Estimates for ideal, clean interfaces

Calculations on Cmc21 Bi2SiO5(110) on F-43m AlP(110) with surrogate r2SCAN+rVV10 yield a work of separation W_sep of 1.93 J m⁻².